Throughout this document, values are a machine-learned model's estimates of what the named functional would produce, not calculations or measurements. Some random noise has been added.

Density functional theory with ML-predicted HSE06 hybrid DFT puts the Eb (neutral pair from neutral constituents, positive means attraction) for a nearest-neighbor B_Sn–S_O pair in α-stannous oxide at 0.6 eV.
Entry for a Sn atom occupying a Zr lattice site complexed with an interstitial Ni atom in zircon (ZrSiO4): ML-predicted HSE06 hybrid DFT binding energy (positive if they attract) (between neutral defects) = about 1.1 eV.
At the ML-predicted r2SCAN meta-GGA level, the interfacial segregation energy for substitutional carbon at the boundary between silicon(100) and a film of titanium monoselenide (relaxed from COD 1538229) (remark: an idealized interface) is -0.96 eV.
For a system consisting of Au on Be's site next to Si on Be's site in wurtzite BeO (P63mc), the ML-predicted HSE06 hybrid DFT binding energy for neutral pair from neutral constituents (energy cost of separating the pair) is 6.71 eV.
In ML-predicted r2SCAN meta-GGA, the solute segregation energy (energy with the dopant at its preferred interface site less that with it in the semiconductor) associated with an interstitial hydrogen atom at the interface of silicon(100) with an overlayer of platinum monogermanide (remark: an idealized interface) is -1.0 eV.
ML-predicted HSE06 hybrid DFT | the Cl_Ge–H_Ge center in α-Ge | binding energy (positive if they attract) (between neutral defects) | about 2.0 eV
Next is interstitial scandium in the interfacial region of rhenium (hcp)/silicon(111) (remark: an idealized interface), where ML-predicted r2SCAN meta-GGA puts the segregation energy at about -1.36 eV.
The short answer is that the ML-predicted r2SCAN meta-GGA relaxed interfacial work of separation for ruthenium aluminide (110) on rhenium diboride (112̄0) (rhenium diboride structure) with a sheet density of 4.0e14 carbon atoms per cm² where the two meet (remark: not checked against measurements) is 3.9 J/m2.
In ML-predicted r2SCAN meta-GGA, the segregation energy associated with an interstitial hydrogen atom at the interface that silicon(110) forms with niobium-tin (relaxed from COD 1523423) (remark: an idealized interface) is -1.23 eV.
[ML-predicted r2SCAN meta-GGA] The work of adhesion (energy per area to part the interface into relaxed surfaces, leaving the impurity where the energy is lower) for the cobalt(0001)-on-dimolybdenum carbide (101) (ζ-Fe2N structure) interface carrying 1.2e15 hydrogen atoms per square centimetre (remark: not checked against measurements) is about 2.95 J/m2.
For a system consisting of the Co–P complex (Co_Si–P_Ge) in zinc-blende Si0.5Ge0.5 (F-43m, No. 216, alloy with ordered site occupancy), the ML-predicted HSE06 hybrid DFT pairing energy (energy released on pairing) for neutral pair from neutral constituents is 2.4 eV.
For the pair binding energy (neutral pair from neutral constituents, positive = bound) of a N–Au defect pair (N_i–Au_i) in sinoite (disilicon dinitride oxide), ML-predicted HSE06 hybrid DFT yields 1.16 eV.
Within the ML-predicted HSE06 hybrid DFT approximation, the binding energy of the complex (positive if bound) for neutral defects for Sb_Te-S_Te in CdTe takes the value about 0.2 eV.
The value we adopt for the ML-predicted r²SCAN+rVV10 relaxed separation work (lower of the values for leaving the impurity on the film or on the substrate) of palladium(111) deposited over 7.9e14 atoms/cm² of chromium on disilicon dinitride oxide (110) (sinoite structure) (remark: this method failed its lab check) is 2.62 J/m2.
